Values estimated by a neural network for real and hypothetical materials (not calculations).

When melt-quenched amorphous (Y2O3)0.655(Al2O3)0.164(HfO2)0.182 is calculated with ML-r²SCAN (remark: a learned potential made the glass), the static dielectric constant is 17.2.
We ran ML-r²SCAN on melt-quenched amorphous In2O3–Ga2O3–BaO (74.8 mol% In2O3, 12.1 mol% Ga2O3, 13.1 mol% BaO) (remark: a learned potential made the glass) and found that its static dielectric constant is 15.3.
When melt-quenched amorphous ZrO2–TiO2 (83 mol% ZrO2, 17 mol% TiO2) is calculated with ML-r²SCAN (remark: a learned potential made the glass), the static dielectric constant is 24.7.
When melt-quenched amorphous Al2O3–Bi2O3 (64 mol% Al2O3, 36 mol% Bi2O3) is calculated with ML-r²SCAN (remark: a learned potential made the glass), the static dielectric constant is 14.6.
When melt-quenched amorphous ZnO–SnO2 (51 mol% ZnO, 49 mol% SnO2) is calculated with ML-r²SCAN (remark: a learned potential made the glass), the static dielectric constant is 14.6.
We ran ML-r²SCAN on amorphous Pb59Ba41 oxide (remark: a learned potential made the glass) and found that its static dielectric constant is 15.4.
We ran ML-r²SCAN on melt-quenched amorphous (CaO)0.42(SiO2)0.36(ZrO2)0.22 (remark: a learned potential made the glass) and found that its static dielectric constant is 11.5.
We ran ML-r²SCAN on amorphous Ta50Zr39Bi11 oxide (remark: a learned potential made the glass) and found that its static dielectric constant is 21.7.
When amorphous Cu47Al38Si15 oxynitride with 50% N is calculated with ML-r²SCAN (remark: a learned potential made the glass), the static dielectric constant is 11.3.
When melt-quenched amorphous HfO2–MgO–ZrO2 (79 mol% HfO2, 15 mol% MgO, 6 mol% ZrO2) is calculated with ML-r²SCAN (remark: a learned potential made the glass), the static dielectric constant is 18.8.
We ran ML-r²SCAN on melt-quenched amorphous (HfO2)0.6(PbO)0.19(GeO2)0.13(ZrO2)0.08 (remark: a learned potential made the glass) and found that its static dielectric constant is 18.6.
When melt-quenched amorphous Ge22Sb26Te52 (at.%) is calculated with ML-r²SCAN (remark: a learned potential made the glass), the static dielectric constant is 41.4.
We ran ML-r²SCAN on non-crystalline TeO$_{2}$-MgO-Al$_{2}$O$_{3}$ (36.1 mol% MgO and 3.1 mol% Al$_{2}$O$_{3}$, balance TeO$_{2}$) (remark: a learned potential made the glass) and found that its static dielectric constant is 14.6.
We ran ML-r²SCAN on melt-quenched amorphous As11Sb21Se68 (at.%) (remark: a learned potential made the glass) and found that its static dielectric constant is 19.0.
We ran ML-r²SCAN on melt-quenched amorphous SiO2–La2O3–ZnO–K2O (89 mol% SiO2, 3.1 mol% La2O3, 6.3 mol% ZnO, 1.6 mol% K2O) (remark: a learned potential made the glass) and found that its static dielectric constant is 5.16.
We ran ML-r²SCAN on melt-quenched amorphous Si15Te66Se19 (at.%) (remark: a learned potential made the glass) and found that its static dielectric constant is 19.4.
When melt-quenched amorphous Si0.73Ta0.22Al0.05O1.11N0.65 is calculated with ML-r²SCAN (remark: a learned potential made the glass), the static dielectric constant is 8.2.
When melt-quenched amorphous (SiO2)0.765(Al2O3)0.173(Nb2O5)0.062 is calculated with ML-r²SCAN (remark: a learned potential made the glass), the static dielectric constant is 5.32.
When amorphous H52C28Si20 at 1.864 g/cm³ is calculated with ML-r²SCAN (remark: a learned potential made the glass), the static dielectric constant is 5.17.
When melt-quenched amorphous Nb2O5–HfO2 (78.6 mol% Nb2O5, 21.4 mol% HfO2) is calculated with ML-r²SCAN (remark: a learned potential made the glass), the static dielectric constant is 22.7.
When melt-quenched amorphous ZnO–TiO2–ZrO2 (88 mol% ZnO, 8 mol% TiO2, 4 mol% ZrO2) is calculated with ML-r²SCAN (remark: a learned potential made the glass), the static dielectric constant is 14.3.
When melt-quenched amorphous La2O3–In2O3 (64 mol% La2O3, 36 mol% In2O3) is calculated with ML-r²SCAN (remark: a learned potential made the glass), the static dielectric constant is 22.3.
When melt-quenched amorphous (Ta2O5)0.357(SiO2)0.414(WO3)0.157(B2O3)0.071 is calculated with ML-r²SCAN (remark: a learned potential made the glass), the static dielectric constant is 10.3.
When melt-quenched amorphous Sb46P51Te3 (at.%) is calculated with ML-r²SCAN (remark: a learned potential made the glass), the static dielectric constant is 32.5.